## strontium niobium oxide SrNbO$_3$ [No. 167]
ML-r2SCAN meta-GGA results
estimated E$_{gap}$: 0.00 eV